Output of a DFT surrogate for materials that may not exist (not first-principles results):

According to ML-r2SCAN with HSE06's shift, amorphous Zr75Hf15Ge10 oxide (remark: a learned potential made the glass; this method failed a lab check) has an estimated Tauc gap of 5.1 eV.
At the ML-r2SCAN with HSE06's shift level, a-Ta-Lu-O (cation ratio Ta:Lu = 82:18) (remark: a learned potential made the glass; this method failed a lab check) shows an estimated Tauc gap of 4.7 eV.
According to ML-r2SCAN with HSE06's shift, a-Si<sub>19.8</sub>Hf<sub>16.2</sub>O<sub>48</sub>N<sub>16</sub> (remark: a learned potential made the glass; this method failed a lab check) has an estimated Tauc gap of 4.5 eV.
According to ML-r2SCAN with HSE06's shift, a-S-Se-As (33 at.% Se and 5 at.% As, balance S) (remark: a learned potential made the glass; this method failed a lab check) has an estimated Tauc gap of 2.0 eV.
According to ML-r2SCAN with HSE06's shift, amorphous silicon yttrium aluminum oxide (Si<sub>0.58</sub>Y<sub>0.27</sub>Al<sub>0.15</sub>O<sub>1.79</sub>) (remark: a learned potential made the glass; this method failed a lab check) has an estimated Tauc gap of 6.5 eV.
At the ML-r2SCAN with HSE06's shift level, a-Hf<sub>16.7</sub>Ge<sub>13.9</sub>Y<sub>8.2</sub>La<sub>2</sub>O<sub>24.3</sub>N<sub>34.9</sub> (remark: a learned potential made the glass; this method failed a lab check) shows an estimated Tauc gap of 3.2 eV.
At the ML-r2SCAN with HSE06's shift level, a-(Zr<sub>0.93</sub>Ti<sub>0.07</sub>)O<sub>2</sub> (remark: a learned potential made the glass; this method failed a lab check) shows an estimated Tauc gap of 4.7 eV.
At the ML-r2SCAN with HSE06's shift level, amorphous niobium titanium tantalum oxide (Nb<sub>0.63</sub>Ti<sub>0.29</sub>Ta<sub>0.08</sub>O<sub>2.355</sub>) (remark: a learned potential made the glass; this method failed a lab check) shows an estimated Tauc gap of 4.1 eV.
At the ML-r2SCAN with HSE06's shift level, amorphous Al47Zr25Ti21Sc7 oxide (remark: a learned potential made the glass; this method failed a lab check) shows an estimated Tauc gap of 4.4 eV.
According to ML-r2SCAN with HSE06's shift, amorphous Si57Zr27Hf16 oxide (remark: a learned potential made the glass; this method failed a lab check) has an estimated Tauc gap of 5.8 eV.
According to ML-r2SCAN with HSE06's shift, a-Se-Sb-Te (34 at.% Sb and 7 at.% Te, balance Se) (remark: a learned potential made the glass; this method failed a lab check) has an estimated Tauc gap of 1.2 eV.
At the ML-r2SCAN with HSE06's shift level, a-Te-Fe-Sb-Ge (13 at.% Fe, 13 at.% Sb and 12 at.% Ge, balance Te) (remark: a learned potential made the glass; this method failed a lab check) shows an estimated Tauc gap of 0.7 eV.
At the ML-r2SCAN with HSE06's shift level, amorphous Al60Y23Zr17 oxide (remark: a learned potential made the glass; this method failed a lab check) shows an estimated Tauc gap of 5.6 eV.
According to ML-r2SCAN with HSE06's shift, amorphous silicon potassium sodium oxide (Si<sub>0.68</sub>K<sub>0.19</sub>Na<sub>0.13</sub>O<sub>1.52</sub>) (remark: a learned potential made the glass; this method failed a lab check) has an estimated Tauc gap of 6.0 eV.
According to ML-r2SCAN with HSE06's shift, a-Hf<sub>29.6</sub>Zr<sub>7.9</sub>O<sub>37.5</sub>N<sub>25</sub> (remark: a learned potential made the glass; this method failed a lab check) has an estimated Tauc gap of 3.3 eV.
According to ML-r2SCAN with HSE06's shift, amorphous Al51Hf32Mg17 oxide (remark: a learned potential made the glass; this method failed a lab check) has an estimated Tauc gap of 5.8 eV.
According to ML-r2SCAN with HSE06's shift, amorphous Al48La37Sc15 oxide (remark: a learned potential made the glass; this method failed a lab check) has an estimated Tauc gap of 5.7 eV.
At the ML-r2SCAN with HSE06's shift level, amorphous tantalum bismuth silicon tellurium oxide (Ta<sub>0.63</sub>Bi<sub>0.2</sub>Si<sub>0.09</sub>Te<sub>0.08</sub>O<sub>2.215</sub>) (remark: a learned potential made the glass; this method failed a lab check) shows an estimated Tauc gap of 4.4 eV.
At the ML-r2SCAN with HSE06's shift level, amorphous Al52La24Ti13B11 oxynitride with 76% N (remark: a learned potential made the glass; this method failed a lab check) shows an estimated Tauc gap of 3.3 eV.
At the ML-r2SCAN with HSE06's shift level, amorphous Al69Si19Ca12 oxynitride with 42% N (remark: a learned potential made the glass; this method failed a lab check) shows an estimated Tauc gap of 4.7 eV.
At the ML-r2SCAN with HSE06's shift level, amorphous aluminum silicon tantalum oxide (Al<sub>0.51</sub>Si<sub>0.31</sub>Ta<sub>0.18</sub>O<sub>1.835</sub>) (remark: a learned potential made the glass; this method failed a lab check) shows an estimated Tauc gap of 5.2 eV.
According to ML-r2SCAN with HSE06's shift, amorphous silicon titanium lanthanum niobium oxide (Si<sub>0.48</sub>Ti<sub>0.32</sub>La<sub>0.12</sub>Nb<sub>0.08</sub>O<sub>1.98</sub>) (remark: a learned potential made the glass; this method failed a lab check) has an estimated Tauc gap of 4.5 eV.
According to ML-r2SCAN with HSE06's shift, a-Se-In-Ba (21 at.% In and 5 at.% Ba, balance Se) (remark: a learned potential made the glass; this method failed a lab check) has an estimated Tauc gap of 1.4 eV.
At the ML-r2SCAN with HSE06's shift level, amorphous titanium yttrium barium boron oxide (Ti<sub>0.59</sub>Y<sub>0.17</sub>Ba<sub>0.12</sub>B<sub>0.12</sub>O<sub>1.735</sub>) (remark: a learned potential made the glass; this method failed a lab check) shows an estimated Tauc gap of 4.3 eV.
According to ML-r2SCAN with HSE06's shift, amorphous Si40Sb29Se17Te14 (remark: a learned potential made the glass; this method failed a lab check) has an estimated Tauc gap of 0.7 eV.
At the ML-r2SCAN with HSE06's shift level, a-Te-Sb-Ge (21 at.% Sb and 12 at.% Ge, balance Te) (remark: a learned potential made the glass; this method failed a lab check) shows an estimated Tauc gap of 0.6 eV.
According to ML-r2SCAN with HSE06's shift, amorphous scandium hafnium oxide (Sc<sub>0.56</sub>Hf<sub>0.44</sub>O<sub>1.72</sub>) (remark: a learned potential made the glass; this method failed a lab check) has an estimated Tauc gap of 5.4 eV.
At the ML-r2SCAN with HSE06's shift level, amorphous zirconium aluminum titanium lanthanum oxide (Zr<sub>0.4</sub>Al<sub>0.28</sub>Ti<sub>0.16</sub>La<sub>0.16</sub>O<sub>1.78</sub>) (remark: a learned potential made the glass; this method failed a lab check) shows an estimated Tauc gap of 4.6 eV.
At the ML-r2SCAN with HSE06's shift level, a-Zr<sub>27.5</sub>Hf<sub>8.2</sub>O<sub>50.2</sub>N<sub>14.1</sub> (remark: a learned potential made the glass; this method failed a lab check) shows an estimated Tauc gap of 3.6 eV.
At the ML-r2SCAN with HSE06's shift level, a-Te-In (39 at.% In, balance Te) (remark: a learned potential made the glass; this method failed a lab check) shows an estimated Tauc gap of 0.9 eV.
At the ML-r2SCAN with HSE06's shift level, amorphous Mo40Si39Al21 oxynitride with 9% N (remark: a learned potential made the glass; this method failed a lab check) shows an estimated Tauc gap of 4.0 eV.
According to ML-r2SCAN with HSE06's shift, amorphous titanium hafnium tantalum oxide (Ti<sub>0.73</sub>Hf<sub>0.15</sub>Ta<sub>0.12</sub>O<sub>2.06</sub>) (remark: a learned potential made the glass; this method failed a lab check) has an estimated Tauc gap of 4.1 eV.